Estimated by a model fitted to DFT

Within ML-predicted r²SCAN+rVV10, cubic MgAg(110)/cubic BAs(110) (remark: this method failed a lab check: work of separation) is found to have an interface separation energy of 1.59 J/m2. foordite SnNb2O6(001)/rhombohedral ZnGeO3(0001) was studied in ML-predicted r²SCAN+rVV10, where its interface separation energy equals 0.79 J/m2. Within ML-predicted r²SCAN+rVV10, P4/nmm ZrS(001) on C2/c BiVO4(010) (remark: this method failed a lab check: work of separation) is found to have an interface separation energy of 1.49 J/m2. Within ML-predicted r²SCAN+rVV10, CuPd(110)/Si-terminated CoSi(111) (remark: this method has passed no lab check, and failed one on pairs that react) is found to have a work of interfacial separation per unit area of 3.55 J/m2. Within ML-predicted r²SCAN+rVV10, Pbam Ru5Si3(110) on Pm-3m RbAu(110) (remark: this method failed a lab check: work of separation) is found to have an interface separation energy of 1.53 J/m2. CsCl-type TmTl(111)/C15 NdMg2(111) was studied in ML-predicted r²SCAN+rVV10, where its interface separation energy equals 1.92 J/m2. fcc Pd(111)/cubic LaAlO3(110) was studied in ML-predicted r²SCAN+rVV10 (remark: this method failed a lab check: work of separation), where its interface separation energy equals 1.49 J/m2. Within ML-predicted r²SCAN+rVV10, R-3 Pd20Te7(01-12) on Pm-3m ThTe(100) is found to have an interface separation energy of 4.05 J/m2. CoAl(110)/WB(110) was studied in ML-predicted r²SCAN+rVV10 (remark: this method has passed no lab check, and failed one on pairs that react), where its work of interfacial separation per unit area equals 3.92 J/m2. Within ML-predicted r²SCAN+rVV10, tetragonal Cu2S(101)/cubic LiBr(100) is found to have an interface separation energy of 0.34 J/m2. Within ML-predicted r²SCAN+rVV10, rhombohedral NaScO2(10-14)/cubic GeTe(110) is found to have an interface separation energy of 0.4 J/m2. orthorhombic TiSi(001)/orthorhombic Fe3Al2Si4(010) was studied in ML-predicted r²SCAN+rVV10, where its interface separation energy equals 2.59 J/m2. tetragonal ZrH2(101)/tetragonal AgGaS2(103) was studied in ML-predicted r²SCAN+rVV10 (remark: this method failed a lab check: work of separation), where its interface separation energy equals 1.38 J/m2. R-3 Mo3Te4(10-11) on P63/mmc Os(10-10) was studied in ML-predicted r²SCAN+rVV10, where its interface separation energy equals 2.02 J/m2. cubic Cu3Au(111)/α-Ga(001) was studied in ML-predicted r²SCAN+rVV10, where its interface separation energy equals 2.11 J/m2. Within ML-predicted r²SCAN+rVV10, hexagonal Cd(0001)/rhombohedral Sb2TeSe2(0001) (remark: this method failed a lab check: work of separation) is found to have an interface separation energy of 0.44 J/m2. Within ML-predicted r²SCAN+rVV10, Fm-3m CsF(100) on P42/mnm GeO2(100) is found to have an interface separation energy of 0.29 J/m2. Within ML-predicted r²SCAN+rVV10, fcc Cu(110)/hexagonal ZrB2(11-20) is found to have an interface separation energy of 3.8 J/m2. Within ML-predicted r²SCAN+rVV10, P63/mmc Co(10-11) on Fddd Ag2SO4(001) (remark: this method failed a lab check: work of separation) is found to have an interface separation energy of 1.43 J/m2. hexagonal Nb2GaC(0001)/tetragonal SnO2(100) was studied in ML-predicted r²SCAN+rVV10 (remark: this method failed a lab check: work of separation), where its interface separation energy equals 4.35 J/m2. P63/mmc Na3P(10-10) on P3121 Se(10-10) was studied in ML-predicted r²SCAN+rVV10, where its interface separation energy equals 0.98 J/m2. Within ML-predicted r²SCAN+rVV10, cubic MgAg(110)/perovskite KMgH3(110) (remark: this method failed a lab check: work of separation) is found to have an interface separation energy of 0.81 J/m2. Within ML-predicted r²SCAN+rVV10, Fm-3m NiSi2(110) on P-31m Ta2N(10-10) is found to have an interface separation energy of 3.03 J/m2. monoclinic TaSe3(10-1)/α-Ti3AlC2(0001) was studied in ML-predicted r²SCAN+rVV10, where its interface separation energy equals 2.72 J/m2. cubic ScAl3(111)/trigonal HfS2(0001) was studied in ML-predicted r²SCAN+rVV10 (remark: this method failed a lab check: work of separation), where its interface separation energy equals 0.73 J/m2. pyrite-type PdAs2(110)/bcc Li(110) was studied in ML-predicted r²SCAN+rVV10, where its interface separation energy equals 2.29 J/m2. cubic ZnFe2O4(111)/hexagonal InGaO3(0001) was studied in ML-predicted r²SCAN+rVV10, where its interface separation energy equals 1.82 J/m2. monoclinic As2Se3(010)/orthorhombic CaCl2(010) was studied in ML-predicted r²SCAN+rVV10, where its interface separation energy equals 0.27 J/m2. Within ML-predicted r²SCAN+rVV10, rhombohedral PdCoO2(01-12)/TaN(10-11) [P-62m] is found to have an interface separation energy of 2.67 J/m2. rhombohedral Bi4Se3(0001)/orthorhombic Cr3C2(100) was studied in ML-predicted r²SCAN+rVV10, where its interface separation energy equals 2.19 J/m2. CsCl-type TlCl(110)/cubic Ar(100) was studied in ML-predicted r²SCAN+rVV10, where its interface separation energy equals 0.11 J/m2. Within ML-predicted r²SCAN+rVV10, monoclinic Pd5B2(100)/monoclinic Nb2O5(100) (remark: this method failed a lab check: work of separation) is found to have an interface separation energy of 1.86 J/m2.